Machine-learning estimates for possibly hypothetical materials (not calculations)

1. Ti2Co2Mg (P4/mbm, #127): ML-DFT (r2SCAN) hydrostatic bulk modulus 123 GPa
2. Mg6InAg6TeIrPd (F-43m, #216): ML-DFT (r2SCAN) hydrostatic bulk modulus 83 GPa